## Pb dissolved in Ru at 650 K
ML-DFT (r2SCAN) results
Gibbs free energy of grain boundary segregation: -1.01 eV

## amorphous In0.54Sn0.24Si0.22Ox
ML-r2SCAN+rVV10 results
remark: a learned potential made the glass
E: 101 GPa

## MgTcIrO6 (space group P312)
ML-r2SCAN+U results
predicted band gap Eg: 0.07 eV

## Ca2OTe (space group P4/nmm)
ML-r2SCAN+rVV10 results
remark: without LO-TO splitting
highest phonon wavenumber at q = 0 (without LO–TO splitting): 474 cm^-1

## Cu3InTe4 (space group Cmcm)
ML-DFT (r2SCAN) results
enthalpy of formation: -0.17 eV atom⁻¹

## film of Pt3Mo on zirconia, with 7 interfacial O atoms per nm²
ML-DFT (r2SCAN) results
remark: a learned potential made the glass; this method failed a lab check
effective work function (EWF): 5.65 eV

## 4H silicon carbide (10-10)/cubic strontium titanate (110)
ML-r2SCAN+rVV10 results
remark: this method failed a lab check
ideal work of separation: 2.00 J/m²

## amorphous Co59Ge41 oxide
ML-r2SCAN with HSE06's shift results
remark: a learned potential made the glass; this method failed a lab check
predicted Tauc gap: 4.07 eV

## Pr2Co2Al (space group C2/c)
ML-DFT (r2SCAN) results
Drude plasma frequency: 1.82 eV

## Cr (space group Im-3m), dilute Ag solute
ML-DFT (r2SCAN) results
solution energy relative to the elemental solute: 1.91 eV

## Cl3F5 (space group Cm)
ML-hybrid DFT (HSE06) results
predicted band gap Eg: 3.74 eV

## monolayer tin diselenide/hafnium nitride (100)
ML-r2SCAN+rVV10 results
unrelaxed work of adhesion: 2.98 J/m²